ML estimates for real and hypothetical materials.

Calculations on tetragonal BiIn2Rh (I-42d, No. 122) with ML-r2SCAN meta-GGA yield a formation energy per atom of -0.2 eV per atom.
Calculations on a neutral vacant S site (Va_S) in tetragonal Ca4S3Se2Sn (P4/nmm, No. 129) (at the S-rich extreme) with ML-r2SCAN meta-GGA yield an E_form of 4.2 eV.
With ML-r2SCAN+rVV10 with HSE06 band edges, we obtain for the Rh(100)/1L-α-In2Se3 (octahedral In down) junction (remark: this method failed a lab check) a barrier height ΦBn of -0.1 eV.
Calculations on Sc3TiAs4 (Cmmm) with ML-r2SCAN meta-GGA yield a bulk modulus of 100 GPa.
Calculations on Ca3N2 (Pbcn) with ML-G0W0 with spin-orbit coupling yield a predicted bandgap energy of 2.3 eV.
With ML-r2SCAN+rVV10 and PBEsol, we obtain for tetragonal Cu2In2S5Zn (I-42d, No. 122) a static εr of 12.
With ML-r2SCAN+rVV10, we obtain for tetragonal ordered Cs1.5K0.5US3O (I-4, No. 82) a predicted bandgap energy of 1.1 eV.
Calculations on the (110) tetragonal CaO9SnTi3 surface (I4, No. 79) with ML-r2SCAN+D4 yield an ionization potential (IP) of 7.2 eV.
Calculations on hexagonal As3Ga2O12Y (P63/m, No. 176) with ML-r2SCANh (remark: without LO-TO splitting) yield a top zone-centre optical mode of 983 cm-1.
With ML-r2SCAN+rVV10, we obtain for Ba5Ga4Se10 (Fmm2) a bulk modulus of 38 GPa.
With ML-r2SCAN meta-GGA, we obtain for orthorhombic Sn2Sr3Zn9 (Immm, No. 71) a predicted bandgap energy of 0.0 eV.
With ML-r2SCAN+rVV10, we obtain for SiAlMgOx glass (Si:Al:Mg = 73:21:6) (remark: a learned potential made the glass) a density (d) of 2.4 g/cm3.
Calculations on the PtTe/1L-SnO junction with ML-r2SCAN+rVV10 with HSE06 band edges (remark: this method failed a lab check) yield a barrier height ΦBn of 2.4 eV.
Calculations on the (001) surface of CaIr2B2 (Fddd) with ML-r2SCAN meta-GGA yield a surface energy of 2.1 J/m2.
Calculations on monoclinic CaF4·3H2O (P21/c, No. 14) with ML-r2SCAN+rVV10 yield a conduction-band effective mass of 0.6 m_0.
With ML-r2SCAN+U, we obtain for orthorhombic MnO3Zr (Ibca, No. 73) a bulk modulus of 164 GPa.
With ML-r2SCAN meta-GGA, we obtain for the (0001) rhombohedral Pd3Sb4 surface (R-3m, No. 166) a ΔE_ads(OOH) at the r²SCAN level of 3.8 eV.
With ML-HSE06 hybrid DFT, we obtain for a Li interstitial defect (Li_i) in tetragonal Bi2O3 (P-421c, No. 114) (remark: further charges may be stable) a (1+/0) level relative to the valence band maximum of 2.7 eV.
Calculations on the (100) orthorhombic Hf3V surface (Immm, No. 71) with ML-GGA-PBEsol yield a workfunction of 3.6 eV.
Calculations on Pm-3m Sc3InN(110) on Fm-3m PbS(100) with ML-r2SCAN+rVV10 (remark: this method failed a lab check) yield a work of separation W_sep of 1.9 J/m2.
With ML-r2SCAN+rVV10 on a learned potential's paths, we obtain for Li migration by the interstitial mechanism in KLiZnGeAs4 (I-4) (charge: 3, path: the easiest) a diffusion energy barrier of 0.3 eV.
Calculations on triclinic Cs2Li3Sb5Se12 (P1, No. 1) with ML-r2SCAN+rVV10 (remark: without LO-TO splitting) yield a top zone-centre optical mode of 338 cm-1.
With ML-r2SCAN meta-GGA, we obtain for the Ga2AsP(001)–LaRh3 interface a specific interface energy γi of -0.6 J/m2.
With ML-r2SCAN meta-GGA, we obtain for cubic Cs2F6KSc (Fm-3m, No. 225) a conduction-band effective mass of 2.6 m_0.